{"compound": "Ir(111)/Ti2N(101) stack", "method": "ML-r2SCAN+rVV10", "remark": "this method failed a lab check", "separation work [J m-2]": 4.34}
{"compound": "Bi2O3–Ta2O5 glass (51 mol% Bi2O3, 49 mol% Ta2O5)", "method": "ML-r2SCAN with HSE06's shift", "remark": "a learned potential made the glass; this method failed a lab check", "predicted optical gap E_opt from Tauc extrapolation [eV]": 3.95}